# Approximate values from a learned model for possibly hypothetical materials

At the ML-r²SCAN+rVV10 level, the magnesium manganese mercury sulfide Mg₂MnHgS₄ in I4̄2m shows a shear modulus of 17.3 GPa.
According to ML-r²SCAN+rVV10, V₂BiTe₃I in P3m1 has a bulk modulus of 29.9 GPa.
At the ML-r²SCAN+rVV10 with HSE06 band edges level, the Pb(111)/ZnAl₂O₄(001) interface shows an electron barrier of 2.32 eV.
At the ML-r²SCAN+rVV10 level, monolayer WS2 on Sb(0001) shows a unrelaxed work of separation of 0.25 J/m².
According to ML-r²SCAN, the vanadium manganese silicide V₄MnSi₃ in R3̄m has a shear modulus of 108 GPa.
According to ML-r²SCAN, Dy2Lu4Ag3Pd3 in Cc has a shear modulus of 26.2 GPa.
According to ML-HSE06+SOC, the ZnMgTe (Zn fraction 0.875)/InAsP (P fraction 0.75) heterojunction on GaSb(110) (remark: this method failed a lab check) has a hole barrier from the first layer into the second of 0.01 eV.
At the ML-HSE06+SOC level, the AlGaP (Al fraction 0.3125)/Al₀.₄₃₇₅Ga₀.₅₆₂₅As₀.₇₅P₀.₂₅ heterojunction on GaP(110) (remark: this method failed a lab check) shows an electron barrier from the first layer into the second of -0.21 eV.
According to ML-r²SCAN, the scandium platinum germanide Sc₁₆Pt₇Ge₈ in P1 has an energy of formation of -1.10 eV/atom.
At the ML-r²SCAN level, Ta₂BBi in Cmcm shows a phonon-limited resistivity at 300 K of 32.4 μΩ cm.
According to ML-r²SCAN, the (001) facet of Fe₄Pd₅Cu intermetallic in P4/mmm has an adsorption energy of N by r2SCAN of 0.24 eV.
According to ML-r²SCAN, the manganese silicide Mn₃Si₇ in C2/m has a predicted band gap of 0.00 eV.
At the ML-r²SCAN level, LaZrPtNi intermetallic in F4̄3m shows a plasma frequency of 4.74 eV.
At the ML-r²SCAN level, NbRh deposited on Ge(001) shows an interface energy of 0.41 J/m².
According to ML-r²SCAN+rVV10, without spin-orbit coupling, over all directions, ZnSiP₂ in Pna2₁ has a mean electron mass of 0.49 m_e.
At the ML-r²SCAN level, a-BiZrTiOx (Bi:Zr:Ti = 63:25:12) (remark: a learned potential made the glass) shows a static dielectric constant of 26.2.